Output of a DFT surrogate for real and hypothetical materials (not calculations)

We ran ML-HSE06+SOC on the interface of Si with Si1−xGex (x = 0.84375) (substrate: Ge(001)) (remark: this method failed a lab check) and found that its conduction band offset ΔEc (positive if lower in Si) is 0.78 eV.